Crystal	Space group	Theory	Result
Zr3W4N12	P4/nbm	ML-DFT-HSE06	refractive index 2.93
Ta5Ni18Sn12Sb5	P3m1	ML-DFT-r2SCAN	elastic constant (C33) 189 GPa
LiCrHP2O7	P-1	ML-r2SCAN+U shifted to the HSE06 gap	efficiency of an ideal solar cell 0.5 μm thick by direct absorption 0.1 %
YMg4Nb2Rh	R-3m	ML-DFT-r2SCAN	resistivity times mean free path along worst axis 33.2 ×10⁻¹⁶ Ω m²
CaKB12	P4/mmm	ML-DFT-r2SCAN	colour CIELAB (L*) 54.0
LiFeV(As2O7)2	P1	ML-r2SCAN+U	distance to the next valence band of its spin 0.690 eV
C13H13FCuN2O3	P-1	ML-r2SCAN+rVV10 shifted to the HSE06 gap	birefringence at 589 nm 0.33
YV2BiTeSeCl8	I-4	ML-r2SCAN shifted to the HSE06 gap + SOC	refractive index at long wavelengths 2.22